Predictions of a model fitted to DFT

Compound; Symmetry; System; Theory; Remark; Result
PdAs3; Im-3; -; ML-r2SCAN+rVV10; -; intraband plasma frequency 3.40 eV
(10-1) monoclinic Y6GeSe5 surface; C2/m, monoclinic; -; ML-RPBE; -; CH3 adsorption energy (RPBE) 0.76 eV
monoclinic Ca5CoO6; C2/m, monoclinic; vanadium incorporated on the Co sublattice; ML-r2SCAN with HSE06 band edges; further charges may be stable; acceptor ionization energy (0/-) 3.84 eV
amorphous Al2O3-Y2O3-HfO2 (molar ratio 34.2:32.5:33.3); -; -; ML-r2SCAN+rVV10; a learned potential made the glass; Young's modulus of elasticity 131 GPa
SnCl2; I-42d; at 300 K; ML-r2SCAN+rVV10; -; lattice thermal conductivity without isotope scattering 0.48 W/m·K
InGaAs (In content 50%)/Al0.6875Ga0.3125P0.1875Sb0.8125 interface (substrate: InP(001)); -; -; ML-HSE06 + spin-orbit coupling; this method failed a lab check; valence band step from the second layer to the first layer -0.36 eV
orthorhombic VC10Br2H8F3; I222, orthorhombic; -; ML-r2SCAN+rVV10 and HSE06; -; low-frequency dielectric constant 3.88
film of amorphous Si0.8Ta0.2O2.1 on Ge; -; -; ML-r2SCAN with hybrid band edges; "a learned potential made the glass; this method failed a lab check"; conduction-edge offset (insulator relative to the semiconductor) 3.20 eV
tetragonal Sr2LaScAlGaO8; P42nm, tetragonal; -; ML-r²SCAN; -; bulk modulus B 159 GPa
Cd3(VO4)2; P21/c; N on O's site, in the growth that favours it most; ML-r2SCAN with HSE06 band edges; further charges may be stable; E_form (EF at midgap) 3.04 eV
Ca2MgBiSb; Cmc21; interstitial Mg; ML-r2SCAN+rVV10 with HSE06 band edges; further charges may be stable; transition level ε(+/0) measured from the VBM 0.91 eV
Y3Si5–SiGe(110) interface; -; -; ML-r2SCAN with HSE06 band edges; this method failed a lab check; n-type SBH 0.67 eV
tetragonal Sc3ZrC3; P4/mmm, tetragonal; -; ML-r²SCAN; -; shear modulus 103 GPa
orthorhombic BaCuScTe2Se; Cmcm, orthorhombic; Br incorporated on the Te sublattice (BrTe), defect formation energy minimized over growth conditions; ML-r2SCAN+rVV10 with HSE06 band edges; further charges may be stable; E_form (EF at midgap) 0.60 eV
orthorhombic Fe3Pt3Ga2; Pmmm, orthorhombic; -; ML-r²SCAN; -; estimated electronic band gap 0.00 eV
rhombohedral LiPd2Be15; R-3m, rhombohedral; -; ML-r²SCAN; -; bulk modulus B 129 GPa
(001) tetragonal RuBeGe surface; P4/nmm, tetragonal; -; ML-r²SCAN; -; surface formation energy 1.24 J m-2
amorphous Al40S30Te30; -; -; ML-r2SCAN+rVV10; a learned potential made the glass; Young's modulus of elasticity 36.2 GPa
R-3c TeO3(0001) on Imma Zn2SnO4(101) [spinel (111)]; -; -; ML-r2SCAN+rVV10 with HSE06 band edges; -; valence band step from the substrate to the film -1.15 eV
TiSi(110) [Pnma] contact to CaZrO3(010) [Pnma]; -; -; ML-r2SCAN+rVV10 with HSE06 band edges; this method failed a lab check; n-type SBH 1.71 eV
orthorhombic GeSe2; Fdd2, orthorhombic; Al incorporated on the Ge sublattice (AlGe); ML-HSE; further charges may be stable; acceptor ionization energy (0/-) 0.55 eV
Ti77Nb17Ta6 glass; -; -; ML-r²SCAN; "a learned potential made the glass; the modulus is about 15% above a fully relaxed glass's"; Young's modulus of elasticity 87 GPa
BaNiF5; Immm; -; ML-r2SCAN+U; -; mh* 1.83 m0
Ba3Pt on an amorphous SiO2 substrate; -; -; ML-r²SCAN; a learned potential made the glass; ideal work of separation with unrelaxed surfaces 2.36 J m-2
monoclinic GaHF4; P21/c, monoclinic; -; ML-r2SCAN+rVV10; -; effective mass of electrons 0.57 m0
tetragonal Hf2TiMo5N3; P4/mmm, tetragonal; -; ML-r²SCAN; -; bulk modulus B 273 GPa
amorphous SiO2–HfO2 dielectric stack incorporating a layer of La–Ti–O with cation fractions of 75% La and 25% Ti; -; -; ML-r²SCAN; "a learned potential made the glass; this method failed a lab check; the HfO2 is largely crystalline"; threshold voltage shift -0.496 V
film of amorphous Ta0.6Al0.4O1.8N0.2 on 4H-SiC; -; -; ML-r2SCAN with hybrid band edges; "a learned potential made the glass; this method failed a lab check"; conduction-edge offset (insulator relative to the semiconductor) 0.26 eV
BaTi2O5(10-1) [C2]/Si(100) [Fd-3m] heterojunction, coincidence cell 3; -; -; ML-r2SCAN+rVV10 with HSE06 band edges; -; valence band step from the substrate to the film -2.71 eV
Fm-3m KF(100) on I41/amd TiO2(101); -; -; ML-r2SCAN+rVV10 with HSE06 band edges; -; valence band step from the substrate to the film -1.09 eV
cubic TeMoH17C12; I-43m, cubic; -; ML-r2SCAN+rVV10; -; bulk modulus B 13.5 GPa
Cr in the Ni matrix (T = 900 K); -; -; ML-r²SCAN; -; intergranular segregation free energy -0.18 eV